CaSc2SiO6 (Cc) / ML-DFT (r2SCAN) / vm 4.72 km s⁻¹
Sr3Tb3Ga2O9F3 (Cmc21) / ML-DFT (r2SCAN) / vm 3.29 km s⁻¹
Nb8Ni (I4/mmm) / ML-DFT (r2SCAN) / vm 2.65 km s⁻¹
Mg3GaAs3 (Pnma) / ML-DFT (r2SCAN) / vm 3.06 km s⁻¹
Ta2V6WAu6 (I4/mmm) / ML-DFT (r2SCAN) / vm 2.20 km s⁻¹
TiAu4In3 (P4/mmm) / ML-DFT (r2SCAN) / vm 1.40 km s⁻¹
Y2Ir2Ga (C2/c) / ML-DFT (r2SCAN) / vm 2.20 km s⁻¹
La3Ga2Sn2 (Immm) / ML-DFT (r2SCAN) / vm 2.73 km s⁻¹
Ge14H26Ga2Ir4O10 (P-1) / ML-r2SCAN+rVV10 / vm 1.73 km s⁻¹
Sc4SbTe4 (C2/m) / ML-r2SCAN+rVV10 / vm 2.80 km s⁻¹
ZnInGaSSe3 (P1) / ML-r2SCAN+rVV10 / vm 2.42 km s⁻¹
Sr7Ge6 (Pnma) / ML-DFT (r2SCAN) / vm 2.63 km s⁻¹
Be3P2 (P2_13) / ML-r2SCAN+rVV10 / vm 5.81 km s⁻¹
Sr4P2O (I4/mmm) / ML-r2SCAN+rVV10 / vm 3.44 km s⁻¹
CsNa3Li12Si4O16 (P-1) / ML-DFT (r2SCAN) / vm 4.33 km s⁻¹
RbGdTe4 (P4/nbm) / ML-r2SCAN+rVV10 / vm 1.96 km s⁻¹